Surrogate-model predictions for possibly hypothetical materials

Formula & Symmetry & Case & Functional & Remark & Result \\
\hline
rhenium(10-11) [P6$_{3}$/mmc] on top of germanium(110) [Fd-3m], coincidence cell 2 & - & - & ML-r²SCAN+rVV10 & - & interfacial dipole energy 0.41 eV \\
Y2OZn6 & C2 & - & ML-r2SCAN & - & real dielectric function ε$_{1}$(633 nm) -5.5 \\
Ba$_{2}$Zn(PO$_{4}$)$_{2}$ & C2/m, no. 12 & - & ML-r²SCAN shifted to the HSE06 gap & - & static refractive index n(0) 1.64 \\
KBePO4 & Pna21 & N on O's site, in the growth that favours it most & ML-r²SCAN with HSE06 band edges & further charges may be stable & defect formation energy ΔH$_{D}$,q (q = 0, E$_{F}$ = E$_{V}$) 2.33 eV \\